Machine-learning estimates, not calculations

- baddeleyite-type HfO2, barium substituting for hafnium neighboring a native oxygen interstitial (Ba_Hf–O_i): surrogate hybrid DFT (HSE06) binding energy (positive if they attract) (between neutral defects) 1.6 eV